Ca2TiS4 (space group P21/m)
functional: ML-r2SCAN
bulk modulus: 40.6 GPa

interface between Ti5Ge3 and AlSb (001)
functional: ML-r2SCAN with HSE06 band edges
remark: this method failed a lab check
electron barrier: 1.02 eV

RbLiPbO2 (space group C2/m)
functional: ML-HSE06
static permittivity: 9.5

amorphous La47Ga22Si22Zr9 oxide
functional: ML-r2SCAN
remark: a learned potential made the glass
static dielectric constant: 17.1

MgSc4Al6O16 (space group C2), O_Sc + Sc_O antisite pair, charge: 0
functional: ML-r2SCAN
energy to exchange two nearby atoms: 10.67 eV

Ti2Ga3 on Ge(111)
functional: ML-r2SCAN
interface energy: 0.81 J/m²

GaSb0.625As0.375/AlSb0.5P0.5, (001) orientation, at the in-plane lattice constant of GaAs
functional: ML-HSE06 + SOC
remark: this method failed a lab check
hole barrier from the first layer into the second: 0.78 eV

ordered BeTe0.5Se0.5 (space group P-4m2), Te(Be)
functional: ML-r2SCAN+rVV10 with HSE06 band edges
remark: further charges may be stable
transition level above valence band (0/-1): 1.80 eV

Li2Au5Al (space group Pbam)
functional: ML-r2SCAN
resistivity at 300 K: 12.2 μΩ cm

In0.125Al0.75Ga0.125As/In0.5625Ga0.4375As on InP(001)
functional: ML-HSE06 + SOC
remark: this method failed a lab check
electron barrier from the first layer into the second: -0.79 eV

CaMgPtGa(104) (space group Amm2)
functional: ML-r2SCAN
work function: 3.42 eV

Mn3Cu2Pt23W2Au3 (space group R3m)
functional: ML-r2SCAN
predicted band gap: 0.00 eV

La3Ni2PtAl3 (space group P-62m)
functional: ML-r2SCAN
energy of formation: -0.67 eV per atom

crystalline Hf3TaN4 on amorphous ZrO2
functional: ML-r2SCAN
remark: a learned potential made the glass; this method failed a lab check
effective work function: 4.08 eV

glassy ZrTiN (atomic ratio Zr:Ti:N = 74:14:12)
functional: ML-r2SCAN
remark: a learned potential made the glass
formation energy: -0.30 eV/atom

Rb2ThGa2Au2S7(001) (space group C2/m)
functional: ML-r2SCAN
ionization potential: 4.16 eV

Au (001) on top of ThO2 (110)
functional: ML-r2SCAN+rVV10 with HSE06 band edges
electron barrier: 4.01 eV

CrPaF6 (space group P-1)
functional: ML-HSE06
predicted band gap: 2.59 eV

glassy Hf18.3Ge15O66.7
functional: ML-r2SCAN+rVV10
remark: a learned potential made the glass
Young's modulus: 105 GPa

SrSnO3/BaGe0.75Sn0.25O3, (001) orientation, at the in-plane lattice constant of BiSc0.25In0.75O3
functional: an ML model of a dielectric-dependent hybrid + SOC
remark: this method failed a lab check
electron barrier from the first layer into the second: -2.00 eV

interface between Ca2N and Si (001), with Mo segregation
functional: ML-r2SCAN
interface energy: 0.14 J/m²

Ga0.5In0.5P/Ga0.9375Al0.0625As, (110) orientation, at the in-plane lattice constant of InAs0.9375Sb0.0625
functional: ML-HSE06 + SOC
remark: this method failed a lab check
electron barrier from the first layer into the second: -0.24 eV

LiSm2SnGe3N7(110) (space group C2)
functional: ML-r2SCAN+rVV10
remark: 4f levels left out
ionization potential: 4.40 eV

interface between HfRh3 and AlGaAs2 (001)
functional: ML-r2SCAN
interface energy: 0.37 J/m²